Estimates for ideal, clean interfaces

## film of cubic HfPdSn(110) on cubic PbSe(110)
ML-estimated r2SCAN+rVV10 results
work of separation: 1.96 J/m²

## P4/nmm PrOI(001) on Fm-3m RbCl(100)
ML-estimated r2SCAN+rVV10 results
work of separation: 0.15 J/m²

## film of cubic Nb3Ge(100) on cubic Pt(100)
ML-estimated r2SCAN+rVV10 results
work of separation: 5.91 J/m²

## P-62m Pd2Si(0001) on P63/mmc AuSn(10-10)
ML-estimated r2SCAN+rVV10 results
work of separation: 1.97 J/m²

## film of orthorhombic BaPd(010) on cubic ScPt(110)
ML-estimated r2SCAN+rVV10 results
work of separation: 1.38 J/m²

## film of cubic VRh3(110) on orthorhombic Zr3AlN(010)
ML-estimated r2SCAN+rVV10 results
work of separation: 5.31 J/m²

## film of cubic V(100) on cubic HgPo(110)
ML-estimated r2SCAN+rVV10 results
work of separation: 3.02 J/m²

## M′-fergusonite-type YTaO4(−111) covered by Sn(100)
ML-estimated r2SCAN+rVV10 results
remark: this method failed a lab check: a work of adhesion's change between two substrates
work of separation: 0.4 J/m²

## film of trigonal Cs2PtC2(10-10) on tetragonal NiSi3P4(101)
ML-estimated r2SCAN+rVV10 results
work of separation: 0.75 J/m²

## P42/mnm MoO2(100) on Cmcm HfGe2(021)
ML-estimated r2SCAN+rVV10 results
work of separation: 1.17 J/m²

## C49-type HfSi2(101) covered by Li(110)
ML-estimated r2SCAN+rVV10 results
remark: this method has passed no lab check, and failed one on pairs that react
work of separation: 1.99 J/m²

## film of rhombohedral CaSnF6(01-12) on tetragonal InGaAs2(100) [zincblende (110)]
ML-estimated r2SCAN+rVV10 results
work of separation: 0.52 J/m²